Read every value below as a machine-learned estimate of what the stated method would give, not as a calculation or measurement. Some random noise has been added.

Next is Te substituting for Si at an interface site in the TiOs/Si (111) stack (remark: an idealized interface), where ML-DFT-r2SCAN puts the segregation energy (best interface site versus semiconductor bulk, negative values favour pile-up) at about -2.0 eV.
This section concerns La on Al's site next to interstitial Ru in zinc-blende AlAs (F-43m), whose E_bind for neutral pair from neutral constituents (positive = bound) in ML-DFT-HSE06 is 0.57 eV.
Estimated relaxed work of adhesion for the interface between Au (001) and TiSi (110) containing an amount of Cl equivalent to 1.15 ML (remark: not checked against measurements) (ML-DFT-r2SCAN): 0.5 J/m².
As for the Au (111)/Ta<sub>2</sub>Si (112) junction incorporating Cr impurities at 1.4e15 cm⁻² (remark: this method has passed no lab check, and failed one on pairs that react), the relaxed work of separation (impurity left on the energetically preferred surface) with ML-r²SCAN+rVV10 comes out at 3.38 J/m².
Applied to the VSn<sub>2</sub>/Ge (111) interface with N on a host lattice site (remark: an idealized interface), ML-DFT-r2SCAN gives the segregation energy as -3.03 eV.
Here the overall binding energy for a cluster of three Bi substituted next to a vacancy in Si-I (remark: all defects neutral) is given by ML-DFT-HSE06 as 5.6 eV.
